crystal, functional, remark, result
ZnCdSe (Zn fraction 0.375)/InAlP (In fraction 0.9375) heterojunction (substrate: InP(001)), ML-HSE06 + SOC, this method failed a lab check, CBM of In0.9375Al0.0625P relative to Zn0.375Cd0.625Se 0.21 eV
InGaAs (In fraction 0.5)/AlAsSb (Sb fraction 0.8125) heterojunction (substrate: AlP0.375Sb0.625(001)), ML-HSE06 + SOC, this method failed a lab check, CBM of AlAs0.1875Sb0.8125 relative to In0.5Ga0.5As 0.89 eV